Estimates, from a fitted model

# ML-estimated band gap E_g [eV]; ML-estimated thermal conductivity κ [W m⁻¹ K⁻¹]
LiAg₃S₂ | 1.3 0.51
Ce2SrSe4 | 1.9 1.20
orthorhombic Ba₃P₃O₁₀F [Pnma, No. 62] | 7.2 1.51
BaIn₂NiO₅ | 1.9 2.92
SrPtO₂ | 1.4 4.82
Y2ZnO4 | 4.7 6.1
RbGaCr₁.₈Fe₀.₂O₈ | 1.8 2.40
GdYSe₃ | 1.5 1.15
K₃ErO₃ | 3.9 1.75
Sn0.92In0.08Se2 | 1.1 2.92
ZnAu₂SiTe₄ | 0.9 0.85
Cs₄SrGe₃Se₉ | 2.2 0.450
S0.2NiSe0.8 | 0.07 7.7
CsYbO₂ | 4.2 2.46
Cd10Ga2Hg3S16 | 2.0 1.37
CuH₄C₃BrN | 2.1 1.90
Ba₁.₇₆₄H₀.₅₀₅₈F₂.₀₂₃₂I | 5.4 1.49
Ag₀.₉Au₀.₁P₂ | 1.2 1.00
Pb₁.₅₄Sn₁.₄₆O₄ | 2.5 3.35
Ba₃Sb₂CuO₉ | 2.5 2.43
K1.25Bi7.25Sr0.08Pb3.42Se15 | 0.48 0.64
Hf₃Ni₃Bi₄ | 0.10 2.33
La₀.₀₀₆₄Al₀.₆₃₃₆In₀.₁₃Ga₀.₂₃N | 4.1 11.2
tetragonal SrTaS₂N [I4/mcm, No. 140] | 1.4 2.23